Surrogate-model predictions

When P-4m2 InGaAs2(100) [zincblende (110)] on F-43m GaAs(110) is calculated with ML-estimated r²SCAN+rVV10, the ideal work of separation (W_sep) is 1.64 J/m2.
We ran ML-estimated r²SCAN+rVV10 on Sc(0001) on SiO2(111) (α-cristobalite structure) (remark: this method failed a lab check: a work of adhesion's change between two substrates) and found that its separation work is 2.15 J/m2.
When Ca₂AsI(0001) [R3̄m] with a TiSi(001) [Pnma] overlayer is calculated with ML-estimated r²SCAN+rVV10 (remark: this method failed a lab check: work of separation), the ideal work of separation (W_sep) is 0.43 J/m2.
We ran ML-estimated r²SCAN+rVV10 on TaO₂(100) [P4₂/mnm] with a TaSb₂(101̄) [C2/m] overlayer and found that its ideal work of separation (W_sep) is 0.83 J/m2.
When RuSb₂(010) [Pnnm] with a PrHg(100) [Pm3̄m] overlayer is calculated with ML-estimated r²SCAN+rVV10 (remark: this method failed a lab check: work of separation), the ideal work of separation (W_sep) is 2.42 J/m2.
We ran ML-estimated r²SCAN+rVV10 on 4H SiC(101̄0) with a MgSiAs₂(100) [I4̄2d] overlayer and found that its ideal work of separation (W_sep) is 2.37 J/m2.
We ran ML-estimated r²SCAN+rVV10 on PrMg₂(110) [Fd3̄m] with a NbN(101̄2) [P6̄m2] overlayer and found that its ideal work of separation (W_sep) is 3.42 J/m2.
We ran ML-estimated r²SCAN+rVV10 on GeAsSe(001) [Pnna] with a Ni₃Ge(110) [Pm3̄m] overlayer (remark: this method failed a lab check: work of separation) and found that its ideal work of separation (W_sep) is 2.06 J/m2.
When HoN(100) [Fm3̄m] with a LaRu₂(100) [Fd3̄m] overlayer is calculated with ML-estimated r²SCAN+rVV10 (remark: this method failed a lab check: work of separation), the ideal work of separation (W_sep) is 2.14 J/m2.
We ran ML-estimated r²SCAN+rVV10 on NbRu(101) [P4/mmm] with a Nb₅B₆(010) [Cmmm] overlayer and found that its ideal work of separation (W_sep) is 4.56 J/m2.
We ran ML-estimated r²SCAN+rVV10 on TlBiS₂(101̄4) [R3̄m] with a V₂MoO₈(010) [Cmm2] overlayer and found that its ideal work of separation (W_sep) is 0.65 J/m2.
When PbF₂(110) [Fm3̄m] with a Rb₂O(111) [Fm3̄m] overlayer is calculated with ML-estimated r²SCAN+rVV10, the ideal work of separation (W_sep) is 0.6 J/m2.